Machine-learning estimates, not calculations

Crystal  Symmetry  System  Theory  Migration barrier [eV]
bulk 2H-WSe2  P6_3/mmc  interstitial S diffusion, q = +2  ML-DFT-HSE06  1.27
4H-SiC  P6_3mc  interstitial N diffusion, q = +2  ML-estimated DFT-r2SCAN  2.38